Machine-learning estimates, not calculations

ML-estimated r²SCAN+rVV10 predicts that P63/mmc Ru(0001) on Pm-3n Nb3Ge(111) has a work of separation (WoS) of 4.49 J/m².

ML-estimated r²SCAN+rVV10 gives Pm-3m PrHg(111) on P-6m2 WC(10-10) a work of separation (WoS) of 2.88 J/m².

ML-estimated r²SCAN+rVV10 gives the cubic RbBr(100)/SiO₂(001) [P4₁2₁2] interface a work of separation (WoS) of 1.19 J/m².

ML-estimated r²SCAN+rVV10 predicts that the bcc Ta(110)/tetragonal AgInS₂(101) interface (remark: this method failed a lab check: work of separation) has a work of separation (WoS) of 3.09 J/m².

ML-estimated r²SCAN+rVV10 predicts that the bcc Na(110)/monoclinic AlWO₄(201̄) interface (remark: this method failed a lab check: work of separation) has a work of separation (WoS) of 1.66 J/m².

ML-estimated r²SCAN+rVV10 predicts that the body-centered tetragonal In(101)/orthorhombic CuTe(001) interface has a work of separation (WoS) of 0.45 J/m².

ML-estimated r²SCAN+rVV10 gives the CsCl-type NdZn(111)/hexagonal TaB₂(0001) interface a work of separation (WoS) of 3.91 J/m².

ML-estimated r²SCAN+rVV10 predicts that the rocksaline MgMoN₂(101̄2)/cubic NaCl(100) interface has a work of separation (WoS) of 0.37 J/m².

ML-estimated r²SCAN+rVV10 gives the hexagonal Zr(0001)/tetragonal CuAu(001) interface a work of separation (WoS) of 3.97 J/m².

ML-estimated r²SCAN+rVV10 gives the tetragonal BaNb₄O₆(001)/perovskite NdScO₃(101) interface (remark: this method failed a lab check: work of separation) a work of separation (WoS) of 2.07 J/m².

ML-estimated r²SCAN+rVV10 gives Ag(001) on La₂SiO₅(100) (remark: this method failed a lab check: a work of adhesion's change between two substrates) an interfacial cleavage energy of 0.76 J/m².

ML-estimated r²SCAN+rVV10 predicts that the cubic AlP(111)B/rhombohedral TlSbTe₂(0001) interface has a work of separation (WoS) of 0.3 J/m².

ML-estimated r²SCAN+rVV10 gives Im-3m Mo(100) on P4/nmm BaHBr(001) (remark: this method failed a lab check: work of separation) a work of separation (WoS) of 0.83 J/m².

ML-estimated r²SCAN+rVV10 gives Pb(001) on BaF2(111) (fluorite structure) (remark: this method failed a lab check: a work of adhesion's change between two substrates) an interfacial cleavage energy of 0.26 J/m².

ML-estimated r²SCAN+rVV10 gives Ccce AuSn4(010) on I4/mmm Mn2Au(001) a work of separation (WoS) of 2.53 J/m².

ML-estimated r²SCAN+rVV10 predicts that the orthorhombic Cu₃Sn(100)/B2 TiRe(110) interface has a work of separation (WoS) of 3.6 J/m².